Rough figures, taken from calculations and perturbed at random

## low quartz (SiO2), Ga_Si-Mg_Si complex
approximate HSE06 results
remark: the host may rearrange around Mg_Si(0)
binding energy of the pair in charge state 0: 2.39 eV

## HfO2 (Pca21), La_Hf-Y_Hf pair
approximate HSE06 results
binding energy of the -2 complex: 0.02 eV